Ca10Mg3Si2S17 (Pnma) by ML-r2SCAN and r2SCAN+rVV10 -> high-frequency dielectric constant 4.7